# Properties predicted by machine learning for materials that may not exist

## Sb3Pb on amorphous HfSiO4
ML-r2SCAN results
remark: a learned potential made the glass; this method failed a lab check
metal gate effective work function: 4.42 eV

## interface of Al<sub>0.625</sub>Ga<sub>0.375</sub>As<sub>0.9375</sub>Sb<sub>0.0625</sub> with Si<sub>0.375</sub>Ge<sub>0.625</sub>, coherently strained to (110)-oriented Si<sub>0.5</sub>Ge<sub>0.5</sub>
ML-HSE06 + spin-orbit coupling results
remark: this method failed a lab check
valence band step from Si<sub>0.375</sub>Ge<sub>0.625</sub> to Al<sub>0.625</sub>Ga<sub>0.375</sub>As<sub>0.9375</sub>Sb<sub>0.0625</sub>: -0.41 eV

## GdGaO<sub>3</sub>(11-20) surface (space group No. 185), from the bulk band edges
ML-r2SCAN results
ionization potential: 6.13 eV

## SrLa3Ge36Pt12Pb2 (space group P-3m1)
ML-PBEsol + spin-orbit coupling results
electrical resistivity at 300 K: 69 micro-ohm cm

## RbCl(100) with a Hf<sub>3</sub>AlN(021) overlayer, lattice match 2
ML-r2SCAN+rVV10 with HSE06 band edges results
remark: this method failed a lab check
Φ<sub>Bn</sub>: 0.84 eV

## Se12H12IO2V (space group P21)
ML-HSE06 results
predicted energy gap: 1.97 eV

## Rb(CCu4ON2)Cl·Cu2O (space group C2)
ML-r2SCAN and r2SCAN+rVV10 results
total (electronic + ionic) dielectric constant: 8.0

## PtTe<sub>2</sub>/monolayer SnS contact
ML-r2SCAN+rVV10 with HSE06 band edges results
remark: this method failed a lab check
Φ<sub>Bn</sub>: 1.15 eV

## In(001) on CaHCl(001)
ML-r2SCAN+rVV10 results
remark: this method failed a lab check
separation work: 0.25 J m⁻²

## Ga<sub>3</sub>Te<sub>2</sub> (space group No. 160)
ML-HSE06+D3 results
predicted energy gap: 0.00 eV

## interface of PbTiO<sub>3</sub> with BaTiO<sub>3</sub>, coherently strained to (001)-oriented K<sub>0.5</sub>Na<sub>0.5</sub>NbO<sub>3</sub>
an ML model of a dielectric-dependent hybrid + spin-orbit coupling results
remark: this method failed a lab check
conduction band step from PbTiO<sub>3</sub> to BaTiO<sub>3</sub>: -0.06 eV

## La3Y2Ir2 (space group C2/m)
ML-r2SCAN results
Drude plasma energy ħΩ_p: 2.53 eV